ML estimates for possibly hypothetical materials (not simulated directly).

ML-r2SCAN+rVV10 run on C16F26Cu2N4O12 (space group P-1, #2) finished: shear modulus = 6.8 GPa
ML-r2SCAN+rVV10 with HSE06 band edges run on BaHCl (001) covered by cubic CuI (110) finished: valence-band offset (CuI minus BaHCl) = 1.00 eV
ML-r²SCAN run on ordered Ge0.75Si1.25B5 (space group P1, #1), (001) face finished: ionization potential (IP) = 4.92 eV
ML-r²SCAN run on NiGa/InAs (001) finished: specific interfacial energy = 0.94 J m-2
ML-r2SCAN+rVV10 with HSE06 band edges run on Ti (0001)/SiO2 (100) [P4_12_12] (remark: this method failed a lab check) finished: φ_Bn = 2.40 eV
ML-r2SCAN+rVV10 with HSE06 band edges run on NbN (100)/single-layer GaTe contact (remark: this method failed a lab check) finished: φ_Bn = 0.28 eV
ML-HSE06 + spin-orbit coupling run on GaSb/InAs0.0625P0.9375 on InSb(001) (remark: this method failed a lab check) finished: conduction-band offset (InAs0.0625P0.9375 minus GaSb) = -0.33 eV
ML-r2SCAN+rVV10 with HSE06 band edges run on Sc2GeSe4 (space group R-3m, #166), point defect Mg_{Sc}, growth conditions giving the lowest defect formation energy (remark: further charges may be stable) finished: midgap formation energy = -0.27 eV
ML-r2SCAN+rVV10 run on Ge2As2Te5 (0001)/SrGd2O4 (100) (remark: this method failed a lab check) finished: work of interfacial separation = 0.35 J m-2
ML-HSE06 + spin-orbit coupling run on AlGaAs (Al fraction 0.4375)/In0.3125Ga0.6875As0.5625P0.4375 heterojunction grown on GaAs(110) (remark: this method failed a lab check) finished: conduction-band offset (In0.3125Ga0.6875As0.5625P0.4375 minus Al0.4375Ga0.5625As) = -0.38 eV
ML-r2SCAN+rVV10 run on PtIn5As2 (space group P-1, #2), (103) face finished: work function φ = 4.22 eV
ML-r²SCAN run on C9H9BN6O3 (space group P6_3/m, #176) finished: K_0 = 12.7 GPa
ML-HSE run on Ga4Al5Sb9 (space group C2, #5) finished: predicted electronic band gap = 1.37 eV
ML-GGA-PBEsol run on LaEuTc3Te6Se2 (space group R-3m, #166) finished: shear modulus = 26.0 GPa
ML-r2SCAN+rVV10 run on Cu3Au (100)/trigonal GeO2 (10-11) (remark: this method failed a lab check) finished: work of interfacial separation = 2.00 J m-2
ML-r²SCAN run on Mg3Ga2Si6Se18 (space group Cccm) finished: high-frequency relative permittivity = 5.12
ML-r²SCAN run on Ca3Al24In2Ag12Au (space group I4/mmm, #139), one aluminum and one silver atom with their lattice sites swapped, charge: 0 finished: formation energy of a pair of neighbouring anti-site defects = 0.06 eV
ML-r2SCAN+rVV10 run on CdCl2 (0001)/FeNi3 (110), coincidence cell 2 (remark: this method failed a lab check) finished: work of interfacial separation = 0.77 J m-2
ML-HSE run on NaCuAs2S5 (space group I4/m), (001) surface, from the bulk band edges finished: ionization potential (IP) = 5.96 eV
ML-r²SCAN run on Ba3O2Te (space group Pmmn), (101) surface, from the bulk band edges finished: ionization potential (IP) = 3.56 eV
ML-r²SCAN run on amorphous Si69Al12Ba11Zr8 oxide (remark: a learned potential made the glass) finished: zero-frequency dielectric constant = 6.28
ML-r²SCAN run on hafnium metal (space group P6_3/mmc, #194), single zinc impurity atom finished: dissolution energy from the elemental solute = 0.03 eV
ML-HSE06 + spin-orbit coupling run on GaP/Al0.25Ga0.75As0.1875P0.8125 on In0.125Al0.8125Ga0.0625As0.0625P0.9375(001) (remark: this method failed a lab check) finished: conduction-band offset (Al0.25Ga0.75As0.1875P0.8125 minus GaP) = 0.00 eV
ML-r2SCAN+rVV10 run on non-crystalline 50ZrO2·18HfO2·16SiO2·16TiO2 (remark: a learned potential made the glass) finished: E = 124 GPa